These calculated values have been blurred a little, so none is exact

compound	case	theory	transition level above valence band (-1/-3) [eV]
monoclinic HfO2	H–vacancy defect pair (H_i–V_Hf)	approximate HSE06 hybrid DFT	1.85